Estimates from a network trained on simulations for real and hypothetical materials (not simulated directly).

We ran ML-r2SCAN on triclinic Sr2MnGe3P6O24 (P1, no. 1) and found that its energy separation to the next conduction band of the same spin is 0.40 eV.

We ran ML-r2SCAN+U on trigonal iron copper nickel oxide (Fe10Cu7Ni7O24) (P3m1, no. 156) and found that its energy separation to the next conduction band of the same spin is 0.02 eV.

When tetragonal CeLiON (P4/nmm, no. 129) is calculated with ML-r2SCAN, the energy separation to the next conduction band of the same spin is 0.00 eV.

We ran ML-r2SCAN on tetragonal strontium copper fluoride (SrCu2F11) (I4/mcm, no. 140) and found that its energy separation to the next conduction band of the same spin is 0.04 eV.

We ran ML-r2SCAN+U on rhombohedral AcMoMn2O6 (R-3, no. 148) and found that its energy separation to the next conduction band of the same spin is 0.46 eV.

We ran ML-r2SCAN+U on Na10Mn5Br12F8 (Pnma) and found that its energy separation to the next conduction band of the same spin is 0.27 eV.

We ran ML-r2SCAN+U on triclinic Fe3AlLi2SeO10 (P1, no. 1) and found that its energy separation to the next conduction band of the same spin is 0.18 eV.

When triclinic C26H22Ni3Sr8O10 (P-1, no. 2) is calculated with ML-r2SCAN+rVV10, the energy separation to the next conduction band of the same spin is 0.07 eV.

We ran ML-r2SCAN on triclinic TcMn2LiK4H12 (P-1, no. 2) and found that its energy separation to the next conduction band of the same spin is 0.07 eV.

When tetragonal NiGa2S2O2 (I-4, no. 82) is calculated with ML-r2SCAN, the energy separation to the next conduction band of the same spin is 0.24 eV.

We ran ML-r2SCAN+rVV10 on triclinic C26H22Ca3Os8O10 (P-1, no. 2) and found that its energy separation to the next conduction band of the same spin is 0.02 eV.

When NpPuO4 (R-3m) is calculated with ML-r2SCAN, the energy separation to the next conduction band of the same spin is 0.06 eV.